Estimated by a model fitted to DFT

| Crystal | Theory | Remark | Result |
|---|---|---|---|
| cubic NaCl(100)/tetragonal Cu2ZnSnSe4(100) | ML-estimated r²SCAN+rVV10 | - | separation work 0.2 J/m2 |
| P-3m1 Sc2C(01-11) on I4/mcm Ta2Ni(110) | ML-estimated r²SCAN+rVV10 | - | separation work 3.5 J/m2 |
| rhombohedral Ti8C5(01-12)/cubic TbNiSb(110) | ML-estimated r²SCAN+rVV10 | this method failed a lab check: work of separation | separation work 2.3 J/m2 |
| α-W(111)/tetragonal NbPd3(101) | ML-estimated r²SCAN+rVV10 | - | separation work 5.6 J/m2 |
| P63/mmc Sr(0001) on I41/a SrZnF4(112) | ML-estimated r²SCAN+rVV10 | this method failed a lab check: work of separation | separation work 1.5 J/m2 |
| Sb(0001) on C(001) (diamond structure) | ML-estimated r²SCAN+rVV10 | this method failed its lab check | ideal work of separation (W_sep) 0.6 J/m2 |
| trigonal Sb2Te(0001)/hexagonal YGa2(0001) | ML-estimated r²SCAN+rVV10 | - | separation work 2.2 J/m2 |
| fcc Pb(100)/cubic YPt3(100) | ML-estimated r²SCAN+rVV10 | - | separation work 2.8 J/m2 |
| cubic ZrMo2(111)/orthorhombic Ti6Ge5(110) | ML-estimated r²SCAN+rVV10 | - | separation work 4.5 J/m2 |
| fcc Rh(111)/cubic GaN(110) | ML-estimated r²SCAN+rVV10 | this method failed a lab check: work of separation | separation work 2.5 J/m2 |
| fcc Pd(110)/rhombohedral Ga2O3(0001) | ML-estimated r²SCAN+rVV10 | this method failed a lab check: work of separation | separation work 1.5 J/m2 |
| cubic CoSi2(111)/fcc Rh(110) | ML-estimated r²SCAN+rVV10 | - | separation work 4.4 J/m2 |
| cubic SnF3(110)/cubic CdS(110) | ML-estimated r²SCAN+rVV10 | - | separation work 0.3 J/m2 |
| Ir(111) on B-ended MgB2(0001) (aluminium diboride structure) | ML-estimated r²SCAN+rVV10 | this method has passed no lab check, and failed one on pairs that react | ideal work of separation (W_sep) 4.9 J/m2 |
| molybdenum disilicide-type WSi2(101) with an Ag(111) overlayer | ML-estimated r²SCAN+rVV10 | this method has passed no lab check, and failed one on pairs that react | ideal work of separation (W_sep) 2.2 J/m2 |
| Ta(110) on La2SiO5(100) (X1 oxyorthosilicate structure) | ML-estimated r²SCAN+rVV10 | this method failed a lab check: a work of adhesion's change between two substrates | ideal work of separation (W_sep) 1.5 J/m2 |
| B2 ErMg(110)/cubic TbHg(111) | ML-estimated r²SCAN+rVV10 | - | separation work 2.2 J/m2 |
| Fm-3m Au(110) on Im-3m Mo(110) | ML-estimated r²SCAN+rVV10 | - | separation work 3.5 J/m2 |
| I-42d ZnSnAs2(100) on I-42d ZnSnP2(100) | ML-estimated r²SCAN+rVV10 | - | separation work 1.7 J/m2 |
| hexagonal BaAg5(0001)/rhombohedral PtTe(0001) | ML-estimated r²SCAN+rVV10 | - | separation work 1.1 J/m2 |
| Pm-3m NbIr3(111) on P21/m ZrSe3(001) | ML-estimated r²SCAN+rVV10 | this method failed a lab check: work of separation | separation work 1.7 J/m2 |
| P63/mmc AuSn(0001) on R-3 ZnTiO3(0001) | ML-estimated r²SCAN+rVV10 | this method failed a lab check: work of separation | separation work 0.7 J/m2 |
| CsCl-type NdHg(111)/trigonal IrGe4(0001) | ML-estimated r²SCAN+rVV10 | - | separation work 2.5 J/m2 |
| cubic TmMg(100)/cubic TaN(100) | ML-estimated r²SCAN+rVV10 | - | separation work 2.5 J/m2 |